Be2VFePd [Pma2] | ML-r²SCAN | absolute DOS spin polarization at E_F: 0.2 %
Cu4IrScZnZr [P4/mmm] | ML-r²SCAN | reflectance at 450 nm: 45.9 %
Ga2LaMgPt2 [P-3m1] | ML-r²SCAN | ħω_p (intraband, unscreened): 5.21 eV
AlNi2Ti2 [P42/mnm] | ML-r²SCAN | ratio of absorption cross-section to particle volume for a small sphere suspended in water at wavelengths of 700 to 1350 nm: 3.81 μm²/μm³
Li4MgSc [P4/mmm] | ML-r²SCAN | largest intraband plasma frequency: 4.55 eV
Li4SbY [F-43m] | ML-r²SCAN | reflectance at 633 nm: 39.3 %
NaFe3Ag2TeSe3S2 [Cc] | ML-r²SCAN+rVV10 | μ_0M_s: 0.000 T
BrIPt [R3m] | ML-r²SCAN+D4 | magnetization M: 0.000 μB per atom